Machine-learning estimates, not calculations

m-zirconia, niobium-arsenic pair (Nb_Zr–As_O) / estimated HSE06 (remark: shallow levels aren't counted) / (2+/0) transition level below the conduction band: 3.02 eV